* triclinic Sr₄SnP₄ (P-1): ML-r²SCAN, quasi-harmonic to first order average linear CTE at 300 K (r2SCAN) 12 ×10⁻⁶ K⁻¹
* orthorhombic strontium orthogermanate (Sr₂GeO₄) (Pnma), Sr hopping between interstitial positions, ion charge: 2, path: the easiest: ML-HSE06 on a learned potential's paths diffusion barrier 0.5 eV
* glassy Zr–Si–Y–O (19.6 at.% Zr, 11.8 at.% Si, 2.4 at.% Y and 66.3 at.% O): ML-DFT-r2SCAN (remark: a learned potential made the glass) static dielectric constant ε_0 14
* Ru₂Si/InAlAs₂(001) stack: ML-r²SCAN with HSE06 band edges (remark: this method failed a lab check) electron Schottky barrier 0.6 eV
* Sn(100) on NaF(110) (rock salt structure): ML-r²SCAN+rVV10 with HSE06 band edges electron Schottky barrier 3.5 eV
* cubic elemental rhodium (Rh) (Fm-3m), dilute solid solution of tellurium: ML-DFT-r2SCAN solution energy relative to the elemental solute 0.4 eV
* cubic MgMnCuZn (F-43m): ML-DFT-r2SCAN formation energy per atom -0.1 eV atom⁻¹
* monoclinic NiGeO₃ (C2/c), T = 300 K: ML-r²SCAN+U lattice thermal conductivity without isotope scattering 13 W m-1 K-1
* triclinic K₂SrTh₃Mo₈O₃₂ (P-1): ML-DFT-r2SCAN low-frequency dielectric constant 11
* cubic Ir(100) contact on cubic Y₃Al₅O₁₂(110): ML-r²SCAN+rVV10 with HSE06 band edges (remark: this method failed a lab check) electron Schottky barrier 2.9 eV
* Fm-3m NaCl(100) on P-3m1 Nd2O3(0001): ML-r²SCAN+rVV10 with HSE06 band edges (remark: 4f levels left out) VBO (NaCl − Nd₂O₃) -1.3 eV
* (130) orthorhombic Ta₂AlB₂ surface (Cmmm): ML-DFT-r2SCAN surface energy per unit area 2.6 J/m2
* aluminum containing dissolved manganese at 850 kelvin: ML-DFT-r2SCAN GB segregation free energy -0.1 eV
* orthorhombic Na₂CoS₂ (Ibam), Ni atom occupying a Co lattice site: an ML model of the study of a defect (r²SCAN+rVV10, against HSE06's band edges) (remark: further charges may be stable) mid-gap defect formation energy in the most favourable chemical-potential limit 0.4 eV
* NbRh₃/AlN(000-1) stack: ML-r²SCAN with HSE06 band edges (remark: this method failed a lab check) electron Schottky barrier 2.3 eV
* (0001) trigonal Na₂SrO₂ surface (P-3m1): ML-DFT-r2SCAN E_vac − E_VBM 2.7 eV
* RhAs on c-BN(110): ML-r²SCAN with HSE06 band edges (remark: this method failed a lab check) electron Schottky barrier 3.0 eV
* rhombohedral Ca₄HfZr₃S₁₂ (R3): ML-DFT-HSE06 estimated bandgap 2.7 eV
* Ba3O2(O2) (P4/nmm): ML-r²SCAN+rVV10 estimated bandgap 2.0 eV
* Cd2TiGe2O8 (P4bm): ML-DD-r²SCANH with spin-orbit coupling estimated bandgap 5.6 eV
* InBi/AlGaN₂(000-1) stack: ML-DFT-r2SCAN interfacial energy per unit area (γ_int) 1.8 J/m2
* (100) tetragonal ZrTa₆ surface (P4/mmm): ML-DFT-r2SCAN work function 3.8 eV
* monolayer HfSe2 on TiTe2: ML-r²SCAN+rVV10 with HSE06 band edges (remark: this method failed a lab check) electron Schottky barrier 0.3 eV
* hexagonal Zr₂Mo₅C₅ (P6₃mc): ML-DFT-r2SCAN formation energy per atom -0.4 eV atom⁻¹